ML-r²SCAN+rVV10 gives Ti(0001) bonded to Na2O(111) (antifluorite type) (remark: this method failed a lab check) a work of adhesion Wad (at most 2γ_metal) of 0.66 J/m^2.

ML-r²SCAN+rVV10 gives CuAu(101) bonded to MgAl2O4(001) (spinel type) (remark: this method failed a lab check) a work of adhesion Wad (at most 2γ_metal) of 0.72 J/m^2.

ML-r²SCAN+rVV10 gives Li(110) on SrMoO4(001) (scheelite structure) (remark: this method failed a lab check) a work of adhesion Wad (at most 2γ_metal) of 0.90 J/m^2.

ML-r²SCAN+rVV10 gives K(110) bonded to MoO2(010) (tugarinovite type) (remark: this method failed a lab check) a work of adhesion Wad (at most 2γ_metal) of 0.309 J/m^2.

ML-r²SCAN+rVV10 gives RuAl(110) bonded to MoO2(010) (tugarinovite type) (remark: this method failed a lab check) a work of adhesion Wad (at most 2γ_metal) of 2.10 J/m^2.

ML-r²SCAN+rVV10 gives Ba(110) bonded to TaN(10−10) (tungsten carbide structure) (remark: this method failed a lab check) a work of adhesion Wad (at most 2γ_metal) of 0.77 J/m^2.

ML-r²SCAN+rVV10 predicts that Rh(111) on Mo2N(100) (anti-anatase structure) (remark: this method failed a lab check) has a work of adhesion Wad (at most 2γ_metal) of 4.29 J/m^2.

ML-r²SCAN+rVV10 predicts that Rh(111) bonded to In2O3(11−20) (corundum structure) (remark: this method failed a lab check) has a work of adhesion Wad (at most 2γ_metal) of 1.97 J/m^2.

ML-r²SCAN+rVV10 gives Au(111) bonded to KBr(110) (rock salt type) (remark: this method failed a lab check) a work of adhesion Wad (at most 2γ_metal) of 0.441 J/m^2.

ML-r²SCAN+rVV10 gives Fe(110) bonded to O-ended PtCoO2(01−11) (delafossite type) (remark: this method failed a lab check) a work of adhesion Wad (at most 2γ_metal) of 3.31 J/m^2.

ML-r²SCAN+rVV10 gives Ni(001) bonded to Li2O(110) (antifluorite type) (remark: this method failed a lab check) a work of adhesion Wad (at most 2γ_metal) of 1.56 J/m^2.

ML-r²SCAN+rVV10 predicts that Ga(010) bonded to AlPO4(10−12) (berlinite type) (remark: this method failed a lab check) has a work of adhesion Wad (at most 2γ_metal) of 0.430 J/m^2.

ML-r²SCAN+rVV10 gives Re(0001) bonded to Ti-ended Ti5Si3(10−11) (Mn5Si3 type) (remark: this method failed a lab check) a work of adhesion Wad (at most 2γ_metal) of 4.38 J/m^2.

ML-r²SCAN+rVV10 gives Cu3Au(111) bonded to YAlO3(001) (orthorhombic perovskite type) (remark: this method failed a lab check) a work of adhesion Wad (at most 2γ_metal) of 1.17 J/m^2.

ML-r²SCAN+rVV10 predicts that Ga(010) bonded to Nb2O5(110) (B-type pentoxide type) (remark: this method failed a lab check) has a work of adhesion Wad (at most 2γ_metal) of 0.81 J/m^2.

ML-r²SCAN+rVV10 gives Os(0001) on NaF(001) (rock salt structure) (remark: this method failed a lab check) a work of adhesion Wad (at most 2γ_metal) of 0.402 J/m^2.

ML-r²SCAN+rVV10 predicts that Ir(111) bonded to TiC(110) (rock salt type) (remark: this method failed a lab check) has a work of adhesion Wad (at most 2γ_metal) of 5.3 J/m^2.

ML-r²SCAN+rVV10 predicts that CuAu(101) bonded to NaTaO3(010) (orthorhombic perovskite type) (remark: this method failed a lab check) has a work of adhesion Wad (at most 2γ_metal) of 0.59 J/m^2.

ML-r²SCAN+rVV10 gives Os(0001) on Si-ended V3Si(111) (A15 structure) (remark: this method failed a lab check) a work of adhesion Wad (at most 2γ_metal) of 4.80 J/m^2.

ML-r²SCAN+rVV10 gives Ta(110) bonded to HfSi(210) (FeB type) (remark: this method failed a lab check) a work of adhesion Wad (at most 2γ_metal) of 3.98 J/m^2.

ML-r²SCAN+rVV10 predicts that Ni(111) on Bi2O3(−101) (bismite structure) (remark: this method failed a lab check) has a work of adhesion Wad (at most 2γ_metal) of 1.11 J/m^2.

ML-r²SCAN+rVV10 predicts that Be(0001) on MgAl2O4(001) (spinel structure) (remark: this method failed a lab check) has a work of adhesion Wad (at most 2γ_metal) of 0.50 J/m^2.

ML-r²SCAN+rVV10 predicts that Sn(100) on Zr-ended SrZrO3(010) (orthorhombic perovskite structure) (remark: this method failed a lab check) has a work of adhesion Wad (at most 2γ_metal) of 0.68 J/m^2.

ML-r²SCAN+rVV10 predicts that W(110) on Ta3N5(011) (pseudobrookite structure) (remark: this method failed a lab check) has a work of adhesion Wad (at most 2γ_metal) of 2.66 J/m^2.

ML-r²SCAN+rVV10 predicts that CuZn(110) bonded to Mg-ended MgB2(0001) (aluminium diboride type) (remark: this method failed a lab check) has a work of adhesion Wad (at most 2γ_metal) of 2.51 J/m^2.

ML-r²SCAN+rVV10 gives Tl(0001) bonded to SrMoO4(112) (scheelite type) (remark: this method failed a lab check) a work of adhesion Wad (at most 2γ_metal) of 0.415 J/m^2.

ML-r²SCAN+rVV10 predicts that Pt(111) bonded to ZrC(001) (rock salt type) (remark: this method failed a lab check) has a work of adhesion Wad (at most 2γ_metal) of 3.46 J/m^2.

ML-r²SCAN+rVV10 gives Co(0001) bonded to Sr-ended SrMoO3(001) (cubic perovskite type) (remark: this method failed a lab check) a work of adhesion Wad (at most 2γ_metal) of 1.44 J/m^2.

ML-r²SCAN+rVV10 predicts that Pt3Sn(111) bonded to BaO-ended BaSnO3(001) (cubic perovskite type) (remark: this method failed a lab check) has a work of adhesion Wad (at most 2γ_metal) of 0.86 J/m^2.

ML-r²SCAN+rVV10 gives Y(0001) on Sr-ended SrZrO3(010) (orthorhombic perovskite structure) (remark: this method failed a lab check) a work of adhesion Wad (at most 2γ_metal) of 1.48 J/m^2.

ML-r²SCAN+rVV10 gives CuZn(110) bonded to W2C(101) (ζ-Fe2N type) (remark: this method failed a lab check) a work of adhesion Wad (at most 2γ_metal) of 3.19 J/m^2.

ML-r²SCAN+rVV10 gives Sb(0001) bonded to MgAl2O4(001) (spinel type) (remark: this method failed a lab check) a work of adhesion Wad (at most 2γ_metal) of 0.305 J/m^2.